Estimates, from a fitted model

# ML-estimated bandgap [electron volts]; ML-estimated thermal conductivity [W/(m K)]; ML-estimated formation enthalpy [eV/atom]; ML-estimated Debye θ [K]
V<sub>2</sub>Ba<sub>4</sub>Se<sub>6</sub>O<sub>21</sub>: 2.89 1.28 -1.98 277
FeBiS: 0.16 3.19 -0.27 284
Ca<sub>0.99</sub>Ba<sub>0.01</sub>NiS<sub>2</sub>O<sub>8</sub>: 4.76 3.41 -1.99 486
ordered Sr<sub>0.75</sub>Ba<sub>0.25</sub>S: 4.00 3.96 -2.43 294
Ga<sub>1.62</sub>Fe<sub>0.38</sub>O<sub>3</sub>: 2.93 7.8 -2.12 567
Tl<sub>2</sub>SnPbSe<sub>4</sub>: 0.96 0.371 -0.43 136
Li<sub>0.9</sub>Tl<sub>0.1</sub>Cl (Fm-3m): 6.50 1.24 -1.96 313
SmTi<sub>2</sub>IO<sub>9</sub> (Pbcm): 3.08 1.71 -2.54 436
Cr<sub>0.315</sub>Ag<sub>0.65</sub>Sb<sub>0.135</sub>I<sub>2</sub>: 1.19 0.351 -0.39 119
Sr2SmInS5: 2.81 1.01 -1.96 272
Tl4Sn3PbI12: 1.76 0.255 -0.59 109
RbSc(SO<sub>3</sub>)<sub>2</sub>: 5.47 1.96 -2.22 325
Sb<sub>3.98</sub>P<sub>0.02</sub>S<sub>10</sub>: 1.93 1.50 -0.19 202
CsYS<sub>2</sub> (R-3m): 3.89 2.27 -2.17 267
CsYbCdS<sub>3</sub>: 2.74 1.31 -1.63 187
Cu<sub>2</sub>GeSe<sub>2.3</sub>S<sub>0.7</sub>: 1.12 1.29 -0.31 259
CdAg<sub>2</sub>I<sub>4</sub>: 3.06 0.328 -0.52 91.0
Ga<sub>2</sub>SrSe<sub>4</sub>: 2.93 1.43 -1.23 223
Cu<sub>2.06</sub>Zn<sub>1.02</sub>Ge<sub>0.57</sub>Si<sub>0.41</sub>Se<sub>3.76</sub>Te<sub>0.24</sub>: 1.52 1.72 -0.46 266
La<sub>4</sub>Si<sub>3</sub>S<sub>6</sub>O<sub>6</sub> (R-3): 4.17 2.20 -2.75 335
Yb<sub>0.072</sub>Y<sub>0.926</sub>Tm<sub>0.024</sub>Sc<sub>0.978</sub>O<sub>3</sub>: 5.10 3.15 -3.95 589
Zn<sub>2</sub>Co<sub>3</sub>H<sub>29</sub>Br<sub>7</sub>N<sub>7</sub>O<sub>7</sub>: 3.29 1.21 -0.78 282
RbLi2H6N3: 3.73 2.05 -0.42 376
Lu<sub>0.91</sub>Gd<sub>0.09</sub>VO<sub>4</sub>: 3.75 6.9 -3.15 403